Machine-learning estimates, not calculations

The nearest-neighbour pair of substitutional Ag on the Hf site and the Te-on-O substitution in polar orthorhombic HfO2 was studied in estimated HSE06, where its binding energy for all-neutral constituents equals 4.01 eV.